compound & functional & electron Schottky barrier [eV] \\
\hline
BaF2(111)/Ru(0001) interface & ML-r2SCAN+rVV10 with HSE06 band edges & 3.39 \\
CaF2(111)/Cd(0001) interface & ML-r2SCAN+rVV10 with HSE06 band edges & 3.48 \\
MgO(110)/Mo(110) interface & ML-r2SCAN+rVV10 with HSE06 band edges & 2.58 \\
Li(110) on TiO2(001) (brookite structure) & ML-r2SCAN+rVV10 with HSE06 band edges & 0.17 \\
SnO2-terminated BaSnO3(001)/RuAl(110) interface & ML-r2SCAN+rVV10 with HSE06 band edges & -0.26 \\
W(110) on SiC(110) (zinc blende structure) & ML-r2SCAN+rVV10 with HSE06 band edges & 0.52 \\
SrF2(110)/TiAl(101) interface & ML-r2SCAN+rVV10 with HSE06 band edges & 2.55 \\
KTaO3(110)/Cd(0001) interface & ML-r2SCAN+rVV10 with HSE06 band edges & -0.53 \\